Estimates, from a fitted model

For each compound: ML-estimated fundamental gap [eV]; ML-estimated Debye temperature θ_D [K]; ML-estimated formation enthalpy [eV atom⁻¹]; ML-estimated Vickers hardness H_V [GPa]
ZnSe0.75Te0.25 is 2.31 261 -0.79 1.4
K2Pb0.6Pd0.4Cl4 is 1.95 173 -1.70 0.76
YIn0.95Fe0.05O3 is 3.43 446 -2.91 9
Ga2K2Se5 is 2.16 178 -1.00 1.3
SCl4 (sulfur tetrachloride) is 3.26 151 -0.30 0.49
Rb3MoBrO4 is 4.38 188 -2.13 1.3
Ag2CdGeSe4 (No. 23) is 1.47 176 -0.35 1.5
Sr2In3Sb3O14 is 3.69 422 -2.10 7.3
MgBr1.9I0.1O6 is 5.05 274 -0.64 2.6
Ag3Pr2TlS5 is 1.81 213 -1.19 1.6
Gd5KS8 is 2.46 267 -2.28 3.2
CeIN (No. 129) is 2.34 203 -1.83 3.4
LiSmO2 is 5.35 413 -3.16 5.6
Ti3In2K2O10 is 3.43 481 -2.70 6.8
SnAg5Sb3Te9 is 0.37 163 -0.16 0.79
Mn3NaO6Sn2 is 2.37 367 -1.85 4.8
DyRbSe2 is 3.05 220 -1.97 1.6
SbAlSi is 1.33 352 -0.18 5.5
CsRb0.045Tl0.855Cl3 is 2.48 134 -1.54 0.8
PBiTe2O8 is 3.56 283 -1.58 3.8
Tm5.95Ni0.05SO12 is 4.77 405 -3.52 8
Mg0.04Ni0.96O is 3.81 604 -1.31 6.2
DyMnSe3 (P63cm) is 0.94 225 -1.43 2.5
C0.6Si2.4N4 is 5.46 734 -0.90 15